Estimated by a model fitted to DFT

{"compound": "α-quartz SiO2", "space_group": "P3221", "system": "nearest-neighbour pair of C occupying one O site and the Y_Si substitutional defect", "method": "surrogate HSE06", "association energy for C_O(+2) + Y_Si(+1) → C_O–Y_Si(+3) [eV]": 5.22}
{"compound": "rutile TiO2", "system": "vacancy of Ti next to interstitial Na", "method": "ML-HSE06", "binding energy for E_F pinned at mid-gap [eV]": -0.51}
{"compound": "α-Al2O3", "space_group": "R-3c", "system": "substitutional W on the Al site as a nearest neighbour of substitutional Cu on the Al site", "method": "surrogate HSE06", "binding energy evaluated at mid-gap [eV]": 1.51}
{"compound": "β-Ga2O3", "system": "Na-on-Ga substitution paired with F substituting for O at nearest-neighbour distance", "method": "ML-HSE06", "complex binding energy, F_O(+1) + Na_Ga(-1) → F_O–Na_Ga(0) [eV]": 1.31}
{"compound": "bixbyite In2O3", "space_group": "Ia-3", "system": "nearest-neighbor pair of substitutional silicon on the indium sublattice and substitutional iodine on the oxygen sublattice", "method": "estimated HSE06", "pair binding energy (I_O(+1) + Si_In(+1) → I_O–Si_In(+2)) [eV]": 0.23}
{"compound": "polar orthorhombic HfO2", "system": "S_O-F_i complex", "method": "ML-predicted HSE06", "binding energy (positive if they attract) (S_O(+4) + F_i(-1) → S_O–F_i(+3)) [eV]": 2.02}
{"compound": "silicon", "system": "nearest-neighbor pair of a Si vacancy and Ag replacing a Si atom", "method": "surrogate HSE06", "binding energy (attraction positive) for Ag_Si(-1) + v_Si(-1) → Ag_Si–v_Si(-2) [eV]": 3.02}
{"compound": "monoclinic ZrO2", "space_group": "P21/c", "system": "nearest-neighbor pair of a Cr_i interstitial and a Co atom at an interstitial site", "method": "ML-predicted HSE06", "binding energy of the complex formed via Co_i(+3) + Cr_i(+3) → Co_i–Cr_i(+6) [eV]": -1.29}
{"compound": "4H-SiC", "system": "nearest-neighbor pair of a Ni_i interstitial and O replacing a C atom", "method": "ML-HSE06", "equilibrium binding energy at the valence band's top [eV]": -0.7}
{"compound": "cubic BN", "system": "Re_B substitutional defect adjacent to C occupying one B site", "method": "ML-estimated HSE06", "binding energy (positive if they attract) (Fermi level at mid-gap) [eV]": -0.39}